compound & space group & case & functional & remark & result \\
\hline
amorphous Si89C6N5 at 2.651 g/cm³ & - & - & ML-r²SCAN & a learned potential made the glass & static dielectric constant 18.9 \\
GaSe (0001) (P$\bar{6}$m2) on top of BeO (0001)A (P6$_3$mc) & - & - & ML-r2SCAN+rVV10 & this method failed a lab check & work of separation 0.36 J/m² \\
Re (0001)/GeSe monolayer junction & - & - & ML-r2SCAN+rVV10 & - & unrelaxed work of separation 2.69 J/m² \\
Ba$_2$MgTa$_2$Mo$_4$O$_{20}$ & #119 & - & ML-r2SCAN+D4 & - & bulk modulus 72 GPa \\
SrZr$_{0.5}$Ti$_{0.5}$O$_3$/SrTiO$_3$ heterostructure grown on NdScO$_3$(001) & - & - & an ML model of a dielectric-dependent hybrid + spin-orbit coupling & this method failed a lab check & electron barrier from the first layer into the second -0.72 eV \\
Ir (110)/PbI$_2$ monolayer junction & - & - & ML-r2SCAN+rVV10 with HSE06 band edges & this method failed a lab check & electron barrier 0.57 eV \\
Sn on 4H-SiC(000-1) & - & - & ML-r²SCAN & - & interface energy 1.61 J/m² \\
Ba$_2$Na$_2$Bi$_3$P & #194 & migration of the Bi interstitial, path: the easiest & ML-r2SCAN+rVV10 on a learned potential's paths & - & migration barrier 0.36 eV \\
K$_2$Li$_2$TiSe$_4$ & #21 & - & ML-r2SCAN+rVV10 & - & mean electron effective mass 1.81 electron masses \\
Au$_2$In$_2$SeS$_3$(1 1 0) surface & #5 & from the bulk band edges & ML-r2SCAN+rVV10 & - & ionization potential 5.97 eV \\
YTi$_2$Bi & #81 & - & ML-r²SCAN & - & bulk modulus 73 GPa \\
CsScSe2 & R3m & (11-23) surface & ML-r²SCAN & - & surface energy 0.32 J/m² \\
PbPO$_x$ glass (Pb:P = 52:48) & - & - & ML-r2SCAN+rVV10 & a learned potential made the glass & density 6.03 g/cm³ \\
Al-Si-O-N glass (cation ratio Al:Si = 62:38, N/(N+O) = 0.32) & - & - & ML-r²SCAN & a learned potential made the glass & formation energy -2.37 eV/atom \\
Ce$_4$PS$_5$ & #12 & - & ML-r²SCAN & - & bulk modulus 56 GPa \\
CsRbCa$_3$Cu$_3$Se$_4$ & #2 & - & ML-DD-r2SCANH with spin-orbit coupling & - & estimated band gap 1.35 eV \\
LaWO$_x$ glass (La:W = 84:16) & - & - & ML-r2SCAN+rVV10 & a learned potential made the glass & formation energy -3.46 eV/atom \\
In$_{0.5625}$Al$_{0.4375}$As$_{0.9375}$P$_{0.0625}$/InGaAs (In content 31.25%) heterostructure grown on InAs$_{0.3125}$P$_{0.6875}$(110) & - & - & ML-HSE06 + spin-orbit coupling & this method failed a lab check & electron barrier from the first layer into the second -0.52 eV \\
La (001)/CaF$_2$ (111) & - & - & ML-r2SCAN+rVV10 with HSE06 band edges & - & electron barrier 1.89 eV \\
CuZrTe2 & P-3m1 & - & ML-r²SCAN & - & formation energy -0.60 eV per atom \\
iron trialuminide (FeAl$_3$) & #221 & - & ML-r²SCAN & - & mean linear thermal expansion at 300 K 12.1 ppm/K \\
Sc$_6$Pd$_5$Sn(1 1 0) surface & #65 & - & ML-r²SCAN & - & work function 3.47 eV \\
Ag$_2$Nb$_3$Se$_6$(0 0 1) surface & #60 & - & ML-r²SCAN & - & work function 4.20 eV \\
Ce$_2$N$_2$S(0001) surface & #164 & from the bulk band edges & ML-r²SCAN & - & ionization potential 6.31 eV \\
Tl-doped hcp-Co at 600 K & - & - & ML-r²SCAN & - & free energy of segregation to grain boundaries -0.83 eV \\
Fe$_2$Ga$_5$ & #164 & - & ML-r²SCAN & - & formation energy -0.04 eV per atom \\
Ti2ZnC & P63/mmc & - & ML-r²SCAN & - & resistivity at 300 K 30.4 μΩ cm \\
Mg3Cu6Si3Se8S4 & I-42m & at 300 K & ML-r²SCAN & - & isotopically pure lattice thermal conductivity 3.22 W/(m K) \\
KMo$_6$Se$_6$ & #12 & - & ML-r2SCAN+rVV10 & - & plasma frequency 1.30 eV \\
ZnSiYO$_x$ glass (Zn:Si:Y = 62:26:12) & - & - & ML-HSE06 & a learned potential made the glass & estimated gap with tail states 4.39 eV \\
Ba3Au4Ge4 & Immm & (114) surface & ML-r²SCAN & - & work function 3.24 eV \\
V3Ba on amorphous SiO2 & - & - & ML-r²SCAN & a learned potential made the glass & unrelaxed work of separation 2.18 J/m² \\